Task: estimate the ML-RPBE result for the (10-10) surface of YCuTe2 (P3m1).
Answer: ΔE_H (RPBE) 0.9 eV

Task: estimate the ML-RPBE result for the (210) surface of Ge8Mn5Pd9Ru6Si12 (P4/mbm).
Answer: ΔE_O (RPBE) -0.5 eV